Machine-learning estimates, not calculations

crystal; system; method; remark; ε(+2/+1) − E_V [eV]
4H-SiC; Pd_C substitutional defect as a nearest neighbour of S on the C sublattice; ML-HSE06; shallow levels aren't counted; 1.19